Surrogate-model predictions

Crystal  Method  Remark  Ideal work of separation [J/m2]
zirconium nitride (100) (Fm$\bar{3}$m)/bismuth scandate (010) (Cc) stack  ML-predicted r2SCAN+rVV10  this method failed a lab check: work of separation  2.49
ZrRh$_{3}$(111) (Pm$\bar{3}$m)/barium carbonate (001) (Pnma) stack  ML-predicted r2SCAN+rVV10  this method failed a lab check: work of separation  0.69
molybdenum ditelluride (001) (P2$_{1}$/m)/CaAg(010) (Cmcm) stack  ML-predicted r2SCAN+rVV10  -  1.09
V$_{3}$Sb(110) (Pm$\bar{3}$n)/niobium(110) (Im$\bar{3}$m) stack  ML-predicted r2SCAN+rVV10  -  4.66
platinum monogermanide (001) (Pnma)/calcium(100) (Fm$\bar{3}$m) stack  ML-predicted r2SCAN+rVV10  -  2.3
SiC$_{2}$N$_{4}$(111) (Pn$\bar{3}$m)/BaMg$_{2}$Sb$_{2}$(0001) (P$\bar{3}$m1) stack  ML-predicted r2SCAN+rVV10  -  1.06
P63/mmc MnSb(10-11) on I4/mmm Th2N2Te(101)  ML-predicted r2SCAN+rVV10  this method failed a lab check: work of separation  1.56
VIr$_{3}$(110) (Pm$\bar{3}$m)/ruthenium(10$\bar{1}$1) (P6$_{3}$/mmc) stack  ML-predicted r2SCAN+rVV10  -  5.62
Ti$_{2}$GaN(0001) (P6$_{3}$/mmc)/thorium mononitride (100) (Fm$\bar{3}$m) stack  ML-predicted r2SCAN+rVV10  -  2.33
AuSn$_{4}$(110) (Ccce)/silver aluminum telluride (101) (I$\bar{4}$2d) stack  ML-predicted r2SCAN+rVV10  this method failed a lab check: work of separation  0.6
molybdenum dioxide (10$\bar{1}$) (P2$_{1}$/c)/SrMg$_{2}$Bi$_{2}$(0001) (P$\bar{3}$m1) stack  ML-predicted r2SCAN+rVV10  this method failed a lab check: work of separation  1.09
titanium nitride (100) (Fm$\bar{3}$m)/platinum digermanide (110) (Pnnm) stack  ML-predicted r2SCAN+rVV10  -  1.1